Values estimated by a neural network for known or invented materials (not first-principles results):

1. IrMgO6Y2 in R3, rhombohedral: ML-r²SCAN formation energy -2.7 eV per atom